Estimated by a model fitted to DFT

Within ML-estimated r2SCAN+rVV10, the HfO<sub>2</sub>(010) (Pbca)/KAlF<sub>4</sub>(001) (P4/mbm) interface is found to have an ideal work of separation of 0.26 J m⁻². the AlP(110) (F-43m)/Zn<sub>3</sub>P<sub>2</sub>(100) (P4<sub>2</sub>/nmc) interface was studied in ML-estimated r2SCAN+rVV10, where its ideal work of separation equals 1.85 J m⁻². the W(100) (Im-3m)/LiC(101) (Immm) interface was studied in ML-estimated r2SCAN+rVV10 (remark: this method failed a lab check: work of separation), where its ideal work of separation equals 2.85 J m⁻². the TiAl(001) (P4/mmm)/Ni<sub>3</sub>S<sub>2</sub>(10-11) (R32) interface was studied in ML-estimated r2SCAN+rVV10, where its ideal work of separation equals 4.11 J m⁻².